Calculated results with some random noise added

approximate HSE06 predicts that the 1NN complex of C substituting for N with substitutional Ca on the Al site in wurtzite AlN has an energy of the 0/-1 transition above the valence band top of 0.74 eV.